# Neural-network predictions for known or invented materials (not first-principles results)

1. crystalline Ru3SrN4–HfO2 interface, interfacial oxygen 7 nm⁻²: ML-r²SCAN (remark: a learned potential made the glass; this method failed a lab check) effective work function 4.77 eV